{"formula": "B₇H₇BrN₂O", "sg": "P2₁", "xc": "ML-r²SCAN+rVV10 shifted to the HSE06 gap", "photon energy at which the direct absorption coefficient reaches 1 μm⁻¹ [eV]": 4.97}
{"formula": "TlTm₄Y₃Na₄O₁₆", "sg": "Cmc2₁", "xc": "ML-r²SCAN shifted to the HSE06 gap", "photon energy at which the direct absorption coefficient reaches 1 μm⁻¹ [eV]": 3.35}